Crystal, Space group, Theory, Largest shear d [pC/N]
orthorhombic MgHf₂Se₅, "Cmc2₁, #36", ML-DFT-r2SCAN, 6.6
tetragonal Tl₂S₃ (thallium(III) sulfide), "I4₁md, #109", ML-r²SCAN+rVV10 and r²SCAN, 44
monoclinic Cd₃Te₂S, "Cc, #9", ML-r²SCAN+rVV10 and r²SCAN, 7.0
tetragonal Ag₂CdGeTe₄, "I4̄2m, #121", ML-r²SCAN+rVV10 and r²SCAN, 5.3
orthorhombic CaMgO₂ (calcium magnesium oxide), "Pna2₁, #33", ML-DFT-r2SCAN, 63
monoclinic InGa₃Cu₄Mo₁₂O₃₂, "C2, #5", ML-DFT-r2SCAN, 4.6
tetragonal MnGa₂SeTe₃, "P4̄m2, #115", ML-r²SCAN and HSE06, 3.04
Zn2AlSbS6, R3, ML-DFT-r2SCAN, 5.9
stannite Ag₂ZnSiS₄, -, ML-DFT-r2SCAN, 10.7
Ba2CoGe2O7, P-421m, ML-DFT-r2SCAN, 3.06
tetragonal Li₂BeSnS₄, "I4̄2m, #121", ML-DFT-r2SCAN, 6.3
MgBeTeSe, Cc, ML-r²SCAN+rVV10 and r²SCAN, 4.1
monoclinic SrLaMnTaO₆, "Pc, #7", ML-r²SCAN+U and HSE06, 4.2
tetragonal Ca₂ZnSi₂O₇, "P4̄2₁m, #113", ML-DFT-r2SCAN, 5.0
Sr2Ga2GeO7, P21, ML-DFT-r2SCAN, 5.1
orthorhombic Rb₃NaP₂O₇, "C222₁, #20", ML-DFT-r2SCAN, 3.4